# Output of a DFT surrogate for possibly hypothetical materials (not calculations)

According to ML-HSE06, tetragonal Sn₄SSe₄ [No. 87] has an estimated Eg of 0.00 eV.